# A fitted model's guesses for materials that may not exist (not first-principles results)

When Ca_Sm in Bi2SmO4Br [#123] is calculated with ML-r²SCAN, against HSE06's band edges (remark: 4f levels left out), the deepest defect energy level (above the VBM or below the CBM, whichever is closer) is 0.388 eV.
When Rh6Yb2CaSr3Ba5O21 [#2] is calculated with ML-r²SCAN, the cohesive energy E_c including the spin-orbit interaction is 5.37 eV atom⁻¹.
We ran ML-r²SCAN on Ir4Pd3Ge (iridium palladium germanide) [#6] and found that its percentage of solar radiation absorbed by an opaque slab is 28.9 %.
When the La-Au-Zn compound La2Au9Zn3 [#21] is calculated with ML-r²SCAN, the D(E_F) is 0.358 per eV per atom.